Crystal, Space group, System, Functional, Remark, Result
P63/mmc MgMoN2(10-10) on I-42d AgInS2(103), -, -, ML-r²SCAN+rVV10 with HSE06 band edges, -, valence band offset (MgMoN2 relative to AgInS2) 1.31 eV
cubic AlK3Se3, "P213, #198", -, ML-r²SCAN and r²SCAN+rVV10, -, εs 7.4
orthorhombic BGeRu4, "Pnma, #62", (1 0 1) surface plane, ML-r2SCAN, -, specific surface energy 2.13 J m-2
KPrTiS4, P21, "(10-1) surface, from the bulk band edges", ML-HSE06, 4f levels left out, valence band maximum below the vacuum level 5.65 eV